Formula & Method & Remark & Result \\
\hline
β-In$_2$O$_3$/β-(Al$_x$In$_{1-x}$)$_2$O$_3$ (x = 0.75), strained to β-AlGaO$_3$ (001) & an ML model of a dielectric-dependent hybrid + SOC & this method failed a lab check & conduction band offset E$_c$(β-Al$_{1.5}$In$_{0.5}$O$_3$) − E$_c$(β-In$_2$O$_3$) 2.05 eV \\
Ba0.5Pb0.5HfO3/KTa0.75Nb0.25O3 on La0.5Bi0.5ScO3(001) & an ML model of a dielectric-dependent hybrid + SOC & this method failed a lab check & conduction band offset E$_c$(KTa$_{0.75}$Nb$_{0.25}$O$_3$) − E$_c$(Ba$_{0.5}$Pb$_{0.5}$HfO$_3$) -1.30 eV \\